Within an ML model of a dielectric-dependent hybrid+SOC, β-Al1.25In0.5Ga0.25O3/β-Ga2O3, pseudomorphic on β-Al0.25Ga1.75O3(010) (remark: this method failed a lab check) is found to have a VBO (β-Al1.25In0.5Ga0.25O3 − β-Ga2O3) of -0.12 eV.
Within an ML model of a dielectric-dependent hybrid+SOC, NaTaxNb1−xO3 (x = 0.5)/NaTaO3, pseudomorphic on BaTiO3(001) (remark: this method failed a lab check) is found to have a VBO (NaTa0.5Nb0.5O3 − NaTaO3) of 0.15 eV.
LaAl0.25Lu0.75O3/SrSnO3 on Ba0.5Sr0.5HfO3(001) was studied in an ML model of a dielectric-dependent hybrid+SOC (remark: this method failed a lab check), where its VBO (LaAl0.25Lu0.75O3 − SrSnO3) equals 0.98 eV.
Within an ML model of a dielectric-dependent hybrid+SOC, LaAlxSc1−xO3 (x = 0.5)/KNbO3, pseudomorphic on KTaO3(001) (remark: this method failed a lab check) is found to have a VBO (LaAl0.5Sc0.5O3 − KNbO3) of -0.14 eV.
Within an ML model of a dielectric-dependent hybrid+SOC, SrTiO3/La0.5Y0.5Al0.25Sc0.75O3 on SrSnO3(001) (remark: this method failed a lab check) is found to have a VBO (SrTiO3 − La0.5Y0.5Al0.25Sc0.75O3) of 0.42 eV.
K0.5Ag0.5SbO3/SrHf0.75Sn0.25O3 on SrHf0.75Sn0.25O3(001) was studied in an ML model of a dielectric-dependent hybrid+SOC (remark: this method failed a lab check), where its VBO (K0.5Ag0.5SbO3 − SrHf0.75Sn0.25O3) equals 0.94 eV.
β-(AlxGa1−x)2O3 (x = 0.625)/β-(InxGa1−x)2O3 (x = 0.25), pseudomorphic on β-Al0.5Ga1.5O3(−201) was studied in an ML model of a dielectric-dependent hybrid+SOC (remark: this method failed a lab check), where its VBO (β-Al1.25Ga0.75O3 − β-In0.5Ga1.5O3) equals -0.63 eV.
Within an ML model of a dielectric-dependent hybrid+SOC, β-(AlxGa1−x)2O3 (x = 0.625)/β-Al1.5In0.25Ga0.25O3, pseudomorphic on β-Al0.5Ga1.5O3(001) (remark: this method failed a lab check) is found to have a VBO (β-Al1.25Ga0.75O3 − β-Al1.5In0.25Ga0.25O3) of 0.06 eV.